Task: estimate the ML-HSE06 + SOC result for the In0.125Ga0.875As0.1875Sb0.8125/Al0.375Ga0.625Sb heterojunction, strained to GaSb (001) (remark: this method failed a lab check).
Answer: band offset CBM(Al0.375Ga0.625Sb) − CBM(In0.125Ga0.875As0.1875Sb0.8125) 0.60 eV

Task: estimate the ML-HSE06 + SOC result for the Zn0.6875Mg0.3125S0.625Te0.375/GaAs0.9375Sb0.0625 heterojunction, strained to Zn0.6875Cd0.3125Se (001) (remark: this method failed a lab check).
Answer: band offset CBM(GaAs0.9375Sb0.0625) − CBM(Zn0.6875Mg0.3125S0.625Te0.375) -0.52 eV

Task: estimate the ML-HSE06 + SOC result for AlAs0.625Sb0.375/GaAs0.875Sb0.125 on InP(001) (remark: this method failed a lab check).
Answer: band offset CBM(GaAs0.875Sb0.125) − CBM(AlAs0.625Sb0.375) -0.59 eV

Task: estimate the ML-HSE06 + SOC result for InN/GaN on Al0.625Ga0.375N(10−10) (remark: this method failed a lab check).
Answer: band offset CBM(GaN) − CBM(InN) 1.32 eV

Q: What does ML-HSE06 + SOC give for In0.4375Ga0.5625As/In0.5Al0.5As on In0.5Al0.5As0.75Sb0.25(001) (remark: this method failed a lab check)?
A: The band offset CBM(In0.5Al0.5As) − CBM(In0.4375Ga0.5625As) is 0.53 eV.

Task: estimate the ML-HSE06 + SOC result for the In0.1875Al0.8125As0.9375P0.0625/AlAs heterojunction, strained to AlP (001) (remark: this method failed a lab check).
Answer: band offset CBM(AlAs) − CBM(In0.1875Al0.8125As0.9375P0.0625) -0.01 eV

Q: What does ML-HSE06 + SOC give for the In0.0625Ga0.9375As/GaAs0.625P0.375 heterojunction, strained to InP (001) (remark: this method failed a lab check)?
A: The band offset CBM(GaAs0.625P0.375) − CBM(In0.0625Ga0.9375As) is 0.26 eV.

Task: estimate the ML-HSE06 + SOC result for InP/In0.3125Ga0.6875As0.9375Sb0.0625 on Hg0.25Cd0.75S0.4375Se0.5625(110) (remark: this method failed a lab check).
Answer: band offset CBM(In0.3125Ga0.6875As0.9375Sb0.0625) − CBM(InP) -0.35 eV

Q: What does ML-HSE06 + SOC give for the InAs/GaAs heterojunction, strained to GaAs (001) (remark: this method failed a lab check)?
A: The band offset CBM(GaAs) − CBM(InAs) is 0.59 eV.

Q: What does ML-HSE06 + SOC give for AlP0.375Sb0.625/Al0.625Ga0.375As0.5Sb0.5 on In0.625Al0.375As(001) (remark: this method failed a lab check)?
A: The band offset CBM(Al0.625Ga0.375As0.5Sb0.5) − CBM(AlP0.375Sb0.625) is 0.28 eV.

Q: What does ML-HSE06 + SOC give for the Mg0.125Zn0.875O/Cd0.25Zn0.75O heterojunction, strained to GaN (10−10) (remark: this method failed a lab check)?
A: The band offset CBM(Cd0.25Zn0.75O) − CBM(Mg0.125Zn0.875O) is -0.67 eV.

Q: What does ML-HSE06 + SOC give for In0.4375Ga0.5625As/In0.125Ga0.875As on GaAs(001) (remark: this method failed a lab check)?
A: The band offset CBM(In0.125Ga0.875As) − CBM(In0.4375Ga0.5625As) is 0.19 eV.

Q: What does ML-HSE06 + SOC give for the GaAs0.875Sb0.125/AlAs0.9375Sb0.0625 heterojunction, strained to GaAs (001) (remark: this method failed a lab check)?
A: The band offset CBM(AlAs0.9375Sb0.0625) − CBM(GaAs0.875Sb0.125) is 0.09 eV.

Task: estimate the ML-HSE06 + SOC result for In0.3125Ga0.6875As0.375Sb0.625/Hg0.1875Zn0.4375Mg0.375S0.0625Se0.5Te0.4375 on In0.8125Ga0.1875P(001) (remark: this method failed a lab check).
Answer: band offset CBM(Hg0.1875Zn0.4375Mg0.375S0.0625Se0.5Te0.4375) − CBM(In0.3125Ga0.6875As0.375Sb0.625) 0.12 eV

Task: estimate the ML-HSE06 + SOC result for the In0.8125Al0.1875P/Al0.0625Ga0.9375As0.0625Sb0.9375 heterojunction, strained to GaSb (001) (remark: this method failed a lab check).
Answer: band offset CBM(Al0.0625Ga0.9375As0.0625Sb0.9375) − CBM(In0.8125Al0.1875P) 0.22 eV

Task: estimate the ML-HSE06 + SOC result for the In0.3125Ga0.6875As0.25P0.75/GaP0.625Sb0.375 heterojunction, strained to GaSb (001) (remark: this method failed a lab check).
Answer: band offset CBM(GaP0.625Sb0.375) − CBM(In0.3125Ga0.6875As0.25P0.75) 0.18 eV